Rough figures, taken from calculations and perturbed at random.

Our approximate HSE06 estimate of the metastable transition level above valence band (+2/+1) for the Te–vacancy complex (TeSb–VSb) in zincblende gallium antimonide (F-43m, No. 216) (remark: the host may rearrange around Te_Sb–v_Sb(+2); Te_Sb–v_Sb can rearrange into a lower defect) is 0.1 eV.
Modelling the Ba–Ca complex (BaHf–CaHf) in monoclinic hafnium oxide (remark: the host may rearrange around Ba_Hf–Ca_Hf(-2)) with approximate r²SCAN, one finds that the metastable transition level above valence band (-1/-2) is about 0.55 eV.
In the case of S on N's site next to interstitial N in wurtzite GaN (P63mc) (remark: S_N–N_i(+4) has rearranged away from the named sites; S_N–N_i(+4) may not be converged), the metastable transition level above valence band (+4/+3) from approximate HSE06 is 0.33 eV.
Entry for Si on N's site next to Si on N's site in beta-Si3N4 (P63/m): approximate HSE06 metastable transition level above valence band (-1/-2) = about 5.04 eV.
In this work, the metastable transition level above valence band (+4/+3) for the C–La complex (CO–LaHf) in monoclinic hafnium oxide at the approximate r²SCAN level is 1.22 eV.
For N on O's site next to interstitial H in monoclinic ZrO2 (P21/c) (remark: N_O–H_i(+5) may not be converged), the metastable transition level above valence band (+5/+4) expected from approximate HSE06 is about 1.47 eV.
Result for the C–Zr complex (CO–ZrGa) in β-gallium oxide (C2/m, No. 12), approximate r²SCAN level, metastable transition level above valence band (+3/+2): about 1.0 eV.
Estimated metastable transition level above valence band (+6/+5) for the C–Sn complex (CO–SnHf) in monoclinic hafnium oxide (P2_1/c, No. 14) (remark: the host may rearrange around C_O–Sn_Hf(+6); C_O–Sn_Hf(+6) may not be converged) (approximate r²SCAN): about 1.06 eV.
